Estimated by a model fitted to DFT

Compound & Theory & Remark & Work of separation W_sep [J m-2] \\
\hline
Pm-3m MgAu(111) on R-3m NaTlO2(10-14) & estimated r2SCAN+rVV10 & this method failed a lab check: work of separation & 1.5 \\
Pt(111) on ScN(001) (rock salt structure) & estimated r2SCAN+rVV10 & this method failed its lab check & 2.18 \\
rhombohedral Ti₅Al₂C₃ (0001)/Cu3Au-type VIr₃ (110) stack & estimated r2SCAN+rVV10 & - & 5.92 \\
C2/m Ni3Sn4(001) on P4/mbm V3B2(110) & estimated r2SCAN+rVV10 & - & 3.66 \\